Machine-learning estimates, not calculations

With surrogate HSE06, we obtain for a complex of Mo replacing a Hf atom and a H atom at an interstitial site in monoclinic HfO2 (remark: shallow levels aren't counted) a +3/+2 thermodynamic level (from VBM) of 2.39 eV.